Estimated by a model fitted to DFT

According to estimated HSE, P on Ga's site next to Si on As's site in zinc-blende GaAs in F-43m has a binding energy of the complex for (P_Ga–Si_As)^{+} from P_Ga^{2+} + Si_As^{-} (isolated defects minus complex) of 1.07 eV. According to ML-estimated HSE, interstitial Ga complexed with the Fe interstitial in wurtzite GaN in P6_3mc, hexagonal has a binding energy of the complex for (Fe_i–Ga_i)^{4+} from Fe_i^{+} + Ga_i^{3+} (isolated defects minus complex) of -1 eV. At the estimated HSE level, interstitial O complexed with the Cu interstitial in monoclinic ZrO2 shows a binding energy of the complex for Fermi energy at the conduction band edge (isolated defects minus complex) of 0.09 eV. According to ML-predicted HSE, Sn on B's site next to Sn on B's site in cubic BAs in F-43m has a binding energy of the complex for neutral defects (isolated defects minus complex) of -0.71 eV. According to estimated HSE, Sn replacing Al complexed with Fe replacing Al in wurtzite AlN in P6_3mc, hexagonal (remark: shallow levels aren't counted) has a (0/2−) thermodynamic transition level above the valence band edge of 4.9 eV. At the ML-predicted r²SCAN level, Mn interstitial migration in 4H-SiC (charge state -1) shows a migration barrier of 2.44 eV. According to surrogate HSE, the Cu interstitial complexed with the Co interstitial in diamond cubic Si in Fd-3m, cubic (remark: shallow levels aren't counted) has a (+/0) thermodynamic transition level above the valence band edge of 0.74 eV. According to ML-predicted HSE, interstitial F complexed with the Co interstitial in fluorite CaF2 has a binding energy of the complex for neutral defects (isolated defects minus complex) of 5.82 eV. According to surrogate HSE, an In vacancy complexed with a Zn-on-In antisite defect in monoclinic ZnGaInO4 in P2/m, monoclinic (an ordered alloy) (remark: shallow levels aren't counted) has a (−/3−) thermodynamic transition level below the conduction band edge of 1.27 eV. At the ML-HSE level, the Cr interstitial complexed with a substitutional C impurity in diamond-cubic Ge shows a binding energy of the complex for (C_Ge–Cr_i)^{0} from C_Ge^{0} + Cr_i^{0} (isolated defects minus complex) of 0.4 eV. At the ML-predicted HSE level, interstitial Hf complexed with Si replacing Hf in baddeleyite-type HfO2 (remark: shallow levels aren't counted) shows a (3+/2+) thermodynamic transition level above the valence band edge of 3.34 eV. At the ML-estimated HSE level, Hf replacing Al complexed with Be replacing Al in alpha-Al2O3 shows a binding energy of the complex for Fermi energy at the valence band edge (isolated defects minus complex) of -0.32 eV.